Q: What does ML-r2SCAN+U give for tetragonal calcium beryllium fluoride CaBe₂F₆ [P4₂/mnm, no. 136]?
A: The shear modulus μ is 28 GPa.

Task: estimate the ML-DFT-r2SCAN result for monoclinic Ga₃GeTe₆ [Cc, no. 9].
Answer: shear modulus μ 11 GPa

Task: estimate the ML-DFT-r2SCAN result for monoclinic Er₄(Te₄O₁₀)(CO₄)₄ [Cc, no. 9].
Answer: shear modulus μ 35 GPa

Task: estimate the ML-DFT-r2SCAN result for rhombohedral Th₂Ni₂AsBi [R3m, no. 160].
Answer: shear modulus μ 49 GPa